Q: What does ML-r²SCAN+rVV10 give for Sc3AsS2 in C2/m?
A: The compression modulus is 102 GPa.

Task: estimate the ML-r2SCAN result for the Au-Co-Ga compound Au3Co4Ga4 in No. 217.
Answer: compression modulus 137 GPa

Q: What does ML-r2SCAN give for the Lu-Rh-Au compound LuRh2Au3 in No. 65?
A: The compression modulus is 165 GPa.

Q: What does ML-PBEsol give for SrMg2CoGa in P4/mmm?
A: The compression modulus is 55 GPa.

Task: estimate the ML-r2SCAN result for the Ni-Pd-Ag compound Ni4Pd5Ag in No. 123.
Answer: compression modulus 174 GPa

Task: estimate the ML-r2SCAN result for Mn2Bi3 in R-3c.
Answer: compression modulus 46.6 GPa

Task: estimate the ML-r2SCAN result for YPd2Ge (yttrium palladium germanide) in No. 62.
Answer: compression modulus 126 GPa

Q: What does ML-r2SCAN give for the Ta-W-Au compound Ta3WAu12 in No. 229?
A: The compression modulus is 184 GPa.

Task: estimate the ML-r2SCAN result for AcNdC7BrN11 in No. 156.
Answer: compression modulus 41.5 GPa

Q: What does ML-r²SCAN+rVV10 give for Zn2InAsSe2 in P63cm?
A: The compression modulus is 63 GPa.

Task: estimate the ML-r2SCAN result for Ba2PbAmO6 in P-1.
Answer: compression modulus 119 GPa

Q: What does ML-r²SCAN+rVV10 give for Cr5AlSe4 (chromium aluminum selenide) in No. 63?
A: The compression modulus is 41.7 GPa.